The numbers that follow are not calculations or measurements: all are machine-learned estimates of what the specified method would give. Some random noise has been added.

Evaluating the separation energy per unit area (after relaxation, impurity kept on the side that minimizes the energy) for the Sc(0001)/Ta-terminated Ta₂B(001) boundary decorated with 0.90 ML of B (remark: not checked against measurements) with estimated DFT-r2SCAN gives 4.2 J/m².
[estimated r2SCAN+rVV10] The relaxed separation work for Au(111) in contact with Re-terminated ReB₂(0001) across an interface containing 5.9 S atoms per square nanometre (remark: this method has passed no lab check, and failed one on pairs that react) is 0.7 J/m².
Evaluating the separation energy per unit area (after relaxation, impurity kept on the side that minimizes the energy) for an overlayer of Sb(0001) on TaSi₂(101̄1) with 0.60 ML of Mn at the buried interface (remark: not checked against measurements) with estimated DFT-r2SCAN gives 1.2 J/m².
The value we adopt for the estimated DFT-r2SCAN relaxed work of separation (cost per unit area of detaching the film, with the impurity on the more favourable face) of Ni(111)/ZrN(110) with 0.59 ML of F between film and substrate (remark: not checked against measurements) is about 0.4 J/m².
The predicted work of separation (relaxed, with the impurity staying on whichever surface gives the lower energy) for the Ir(111)/tetragonal zirconia-structured HfO₂(101) stack with Mn at an areal density of 2.2 nm^-2 between the layers (remark: not checked against measurements), using estimated DFT-r2SCAN, is 1.0 J/m².
Estimated DFT-r2SCAN interfacial work of separation for CuAu(101)/V₂C(110) with a sheet density of 1.0e15 P atoms per cm² between film and substrate (remark: not checked against measurements): 1.2 J/m².
